Properties predicted by machine learning for real and hypothetical materials (not simulated directly).

Calculations on Sr6CdZr(BO3)6 in R-3 with ML-r2SCAN meta-GGA yield a direction-averaged phonon thermal conductivity of the isotopically pure crystal at 300 K from the Boltzmann transport equation with r2SCAN of 1.45 W m⁻¹ K⁻¹.
Calculations on amorphous Ga21Ge11Se43S25 with ML-r2SCAN+D3 (remark: a learned potential made the glass) yield a ΔE_f of -0.39 eV atom⁻¹.
With ML-r2SCAN+rVV10 with HSE06 band edges, we obtain for CuAu(101) on fluorite-structured barium fluoride (111) an n-SBH of 3.85 eV.
Calculations on KVF6 in R-3 with ML-r2SCAN meta-GGA yield a high-frequency dielectric constant ε_∞ (r2SCAN) of 2.38.
With an ML model of a dielectric-dependent hybrid + SOC, we obtain for the junction between silver niobate and strontium titanate, strained to CaHfO3 (001) (remark: this method failed a lab check) a conduction band step from AgNbO3 to SrTiO3 of 0.63 eV.
Calculations on IrTa2Se6 in C2/m with ML-r2SCAN+rVV10 yield an estimated band-gap energy of 0.00 eV.
With ML-r2SCAN meta-GGA, we obtain for Y4Sn2C in I4/mmm an estimated band-gap energy of 0.00 eV.
Calculations on NaLiN2H4S2O6 in P2_1 with ML-r2SCAN meta-GGA yield an ε(0) of 4.78.
With ML-r2SCAN+rVV10 with HSE06 band edges, we obtain for N on the Se site in Sr2OSe in Cm (at the chemical potential limit most favorable to the defect) (remark: further charges may be stable) a defect formation energy at mid-gap of 1.78 eV.
Calculations on the (010) surface of LaYRhGe in Amm2 with ML-RPBE yield a ΔE_H (RPBE) of -0.62 eV.
With ML-r2SCAN meta-GGA, we obtain for Co0.6Fe0.06B0.34 glass (remark: a learned potential made the glass) a density of 7.88 g/cm^3.
Calculations on MgPt2Sb2 in Pmmn with ML-r2SCAN meta-GGA yield a ΔH_f of -0.56 eV atom⁻¹.
With ML-r2SCAN meta-GGA, we obtain for Li3Hf2ZrCr3S12 in P1 a CBM effective mass of 1.32 m_e.
Calculations on BeSiO3(10-14) in R-3 (from the bulk band edges) with ML-r2SCAN meta-GGA yield an IP of 8.50 eV.
With ML-DFT (PBEsol), we obtain for CaWB4(0001) in P6/mmm a work function φ of 3.16 eV.
With ML-r2SCAN+U, we obtain for MnWO4 in P-421m a compression modulus of 168 GPa.